# A fitted model's guesses for possibly hypothetical materials (not simulated directly)

With ML-HSE06, we obtain for Mg2Bi (Fm-3m) an estimated band gap of 0.00 eV.
With ML-HSE06, we obtain for MnK2Se2 (Ibam) an estimated band gap of 3.30 eV.
Calculations on InAlTi4Pr4N4 (P-3m1) with ML-HSE06 (remark: 4f levels left out) yield an estimated band gap of 0.00 eV.
Calculations on DyHfTaO6 (Pna21) with ML-HSE06 (remark: 4f levels left out) yield an estimated band gap of 5.85 eV.
With ML-HSE06, we obtain for CdBaTe2 (I4/m) an estimated band gap of 2.08 eV.
Calculations on BeN2F2 (P-3m1) with ML-HSE06 yield an estimated band gap of 8.51 eV.
With ML-HSE06, we obtain for InAl3B4O12 (R32) an estimated band gap of 5.56 eV.
Calculations on IrRa6Se2I3 (C2/m) with ML-HSE06 yield an estimated band gap of 0.00 eV.
Calculations on Ti2ZrO6 (P3121) with ML-HSE06 yield an estimated band gap of 4.35 eV.
Calculations on InGa2CuSe4 (I-42m) with ML-HSE06 yield an estimated band gap of 0.93 eV.
Calculations on Mg5Ca2Hf7(BO3)14 (P-1) with ML-PBE0 yield an estimated band gap of 7.65 eV.
Calculations on VAgCs2Te4 (Fddd) with ML-G0W0 with spin-orbit coupling yield an estimated band gap of 1.61 eV.